Properties predicted by machine learning for possibly hypothetical materials (not first-principles results):

formula, theory, remark, work of adhesion Wad for rigid separation [J/m^2]
crystalline Hf3TaN4/amorphous Al2O3 interface, ML-DFT-r2SCAN, a learned potential made the glass, 0.98
Ta3Ni/amorphous HfO2 interface, ML-DFT-r2SCAN, a learned potential made the glass, 3.27
crystalline Mo3WC4/amorphous Al2O3 interface, ML-DFT-r2SCAN, a learned potential made the glass, 0.88
crystalline MoTaN2/amorphous SiO2 interface, ML-DFT-r2SCAN, a learned potential made the glass, 0.70